In place of calculations or measurements, all entries below give a machine-learned model's estimate of what the named method would yield. Some random noise has been added.

We report the ML-DFT-HSE06 binding energy E_b (positive if bound) for neutral pair from neutral constituents for the (Ru_Al–Zn_La) defect complex in rhombohedral perovskite LaAlO3 as 0.3 eV.
ML-DFT-r2SCAN segregation energy (energy change on moving the dopant from inside the semiconductor to its most stable interface site) for LaOs2 (relaxed from COD 1537874) on Si(111) with Mg at a site normally held by Si at the interface (remark: an idealized interface): -2.6 eV.
With the ML-DFT-HSE06 functional, the binding energy (positive if they attract) (between neutral defects) for the Naᵢ–Cd_{Al} center in AlN works out to about 5.31 eV.
Question: For a single Ni adatom as a nearest neighbour of an adsorbed Al atom in monolayer MoS2, what is the pair stabilization energy (energy saved by combining two neutral defects into a neutral complex) in ML-DFT-HSE06? Answer: about 1.9 eV.
The ML-DFT-HSE06 data give the binding energy (neutral defects, energy released on pairing) for a Fe–Nb defect pair (Fe_Si–Nb_Si) in zinc blende Si0.5Ge0.5 (F-43m, #216, an ordered alloy) as about 1.3 eV.
We report the ML-DFT-HSE06 complex binding energy for neutral defects (positive if bound) for Fe incorporated on the W sublattice adjacent to O at an interstitial site (Fe_W–O_i) in 2H-WS2 as 1.16 eV.
Using ML-r2SCAN+rVV10, we find that the relaxed film-substrate work of separation for a film of In(101) on ZrO2(001) (tetragonal zirconia type) with O at an areal density of 12.6 nm^-2 at the interface (remark: this method failed a lab check: a work of adhesion's change between two substrates) is 0.5 J/m2.
